Estimated by a model fitted to DFT

Q: What does estimated r2SCAN+rVV10 give for a Pd2Si(0001)/YOF(01-12) junction (remark: this method failed a lab check: work of separation)?
A: The work of separation (WoS) is 0.94 J m-2.

Q: What does estimated r2SCAN+rVV10 give for P6/mmm YSi2(10-10) on R-3m Al4C3(0001) (remark: this method failed a lab check: work of separation)?
A: The work of separation (WoS) is 1.07 J m-2.

Q: What does estimated r2SCAN+rVV10 give for a ZrS2(0001)/Xe(100) junction?
A: The work of separation (WoS) is 0.14 J m-2.

Task: estimate the estimated r2SCAN+rVV10 result for a ScB2(0001)/TlBiTe2(0001) junction (remark: this method failed a lab check: work of separation).
Answer: work of separation (WoS) 1.75 J m-2

Task: estimate the estimated r2SCAN+rVV10 result for a CaMg2Sb2(0001)/Mg3Sb2(10-11) junction.
Answer: work of separation (WoS) 0.95 J m-2

Q: What does estimated r2SCAN+rVV10 give for a RuAl(111)/Hf5Al3N(0001) junction?
A: The work of separation (WoS) is 5.36 J m-2.

Task: estimate the estimated r2SCAN+rVV10 result for Fm-3m Ni(100) on I4/mcm Cr5B3(112).
Answer: work of separation (WoS) 4.63 J m-2

Q: What does estimated r2SCAN+rVV10 give for an AgAlO2(10-10)/ZnGeAs2(101) junction?
A: The work of separation (WoS) is 0.63 J m-2.

Task: estimate the estimated r2SCAN+rVV10 result for a Cu6Sn5(100)/Sr3SiO(100) junction (remark: this method failed a lab check: work of separation).
Answer: work of separation (WoS) 1.47 J m-2

Task: estimate the estimated r2SCAN+rVV10 result for I-42m Cu2CdSiTe4(103) on P63mc GaN(10-10).
Answer: work of separation (WoS) 1.02 J m-2

Task: estimate the estimated r2SCAN+rVV10 result for P21/m TaS3(10-1) on P63/mmc Zn(0001).
Answer: work of separation (WoS) 0.38 J m-2

Task: estimate the estimated r2SCAN+rVV10 result for a FeBO3(10-14)/Cr2O3(10-11) junction.
Answer: work of separation (WoS) 1.25 J m-2